Approximate values from a learned model for materials that may not exist.

A (0 0 1) slab of MnCoNiAl (P4/nmm) was studied in ML-RPBE, where its RPBE adsorption energy of NH equals -0.44 eV.
The (102) surface of LiCaFeN2 (P21/c) was studied in ML-DFT (r2SCAN), where its surface energy per unit area equals 1.03 J m⁻².
Within ML-DFT (r2SCAN), a film of FeIr on ZrO2 (remark: a learned potential made the glass; this method failed a lab check) is found to have an effective work function of 4.61 eV.
Within ML-DFT (r2SCAN), the (011) surface of LaTi2N2 (Immm) is found to have a workfunction of 2.95 eV.
Within ML-DFT (r2SCAN), Sc10B3S8 (P-1) is found to have a ΔE_f of -1.73 eV/atom.
Within an ML model of the study of adsorption in HSE06+D4 (starting from r2SCAN's structures), a (0 1 3) slab of Sc3Mg2Mo6Cu4C6 (Immm) is found to have a HSE06+D4 adsorption energy of carbon of 1.58 eV.
Within ML-DFT (r2SCAN), a neutral magnesium vacancy defect (Vac_Mg) in Y2Mg(SO4)2(TeO3)2 (P-1) (Mg-rich) is found to have a formation enthalpy of 10.15 eV.
Within ML-DFT (r2SCAN), a (1 1 1) slab of TlCu16B15S32 (P-4) is found to have a VBM depth below vacuum of 5.22 eV.
Within ML-DFT (r2SCAN), MgPdF6 (R-3) (remark: without LO-TO splitting) is found to have a top zone-centre optical mode of 611 cm-1.
Within ML-DFT (r2SCAN), the (101) surface of BaCaGe (Pnma) is found to have a surface energy per unit area of 0.59 J m⁻².
Nb5Tl2Sn2 (P4/nmm) was studied in ML-DFT (PBEsol), where its K_0 equals 82 GPa.
Antisite lithium on the aluminum sublattice (Li_Al) in LiAgAl2Te4 (Pc) (Δμ at the growth limit of lowest defect ΔH_f) was studied in ML-r2SCAN+rVV10 with HSE06 band edges (remark: further charges may be stable), where its formation energy (E_F = E_g/2) equals 0.52 eV.
Within ML-DFT (r2SCAN), Pd12AlRh3 (P4/mmm) is found to have a ΔE_f of -0.11 eV/atom.
Within ML-r2SCAN+U, a (1 0 0) slab of CsCaCoWO6 (P-1) (from the bulk band edges) is found to have a VBM depth below vacuum of 4.15 eV.
Within ML-hybrid DFT (HSE06), a palladium vacancy defect (Vac_Pd) in La2PdO4 (P4/ncc) (remark: further charges may be stable) is found to have a (-/0) thermodynamic transition level above the valence band edge of 0.52 eV.
Within ML-DFT (r2SCAN), a (0 0 1) slab of Rb2CrBi2F10 (P4/mbm) is found to have a VBM depth below vacuum of 3.01 eV.
non-crystalline Ge23S29Te48 was studied in ML-DFT (r2SCAN) (remark: a learned potential made the glass), where its static relative permittivity ε_r equals 16.1.
Vacancy-mediated tin self-diffusion in Sr2SnBi2 (Immm) (path: the easiest) was studied in ML-r2SCAN on a learned potential's paths, where its activation energy for migration equals 0.77 eV.
Within ML-r2SCAN+rVV10, K9VTe2Au2O4 (Fm-3m) is found to have a hole mass of 7.9 m_e.
Within ML-r2SCAN with HSE06 band edges, PtSb on Si(001), with segregated Au (remark: this method failed a lab check) is found to have an electron Schottky barrier of 0.72 eV.
Within ML-DFT (r2SCAN), ZrSc7As7O23 (P21212) is found to have a hole mass of 4.9 m_e.
Within ML-DFT (r2SCAN), Al2Si2O7 (P2/m) (remark: without LO-TO splitting) is found to have a top zone-centre optical mode of 1171 cm-1.
A (10-12) slab of YTi3S6 (P-31m) was studied in ML-DFT (r2SCAN), where its workfunction equals 4.49 eV.
Within ML-DFT (r2SCAN), DyTlW2O8 (P-1) is found to have a static k value of 16.3.
Within ML-hybrid DFT (HSE06), non-crystalline SiTaYOxNy (Si:Ta:Y = 57:37:6, O:N = 61:39) (remark: a learned potential made the glass) is found to have a predicted gap with tail states of 3.34 eV.
Within ML-HSEsol, CaAg16In15Se16O15At (P1) is found to have a predicted band-gap energy of 0.71 eV.
Within ML-DFT (r2SCAN), quadruple perovskite calcium copper ruthenate is found to have a plasma frequency of 2.28 eV.
Within ML-DFT (r2SCAN), LaRhAl4Ge2 (R-3m) is found to have a plasma frequency of 3.52 eV.
non-crystalline As9Ge31Sb7Te53 was studied in ML-r2SCAN with HSE06's shift (remark: a learned potential made the glass; this method failed a lab check), where its predicted Tauc gap equals 0.50 eV.
Within ML-DFT (r2SCAN), Ge2TePb3O9 (I4/m) is found to have a predicted band-gap energy of 2.56 eV.
P42/mnm GeO2(110) on Pnma Sr3GeO(100) was studied in ML-r2SCAN+rVV10 with HSE06 band edges, where its VBO (film − the substrate) equals -3.78 eV.
A (0001) slab of arsenic telluride (As2Te3) (P-3m1) (from the bulk band edges) was studied in ML-r2SCAN+rVV10, where its VBM depth below vacuum equals 4.80 eV.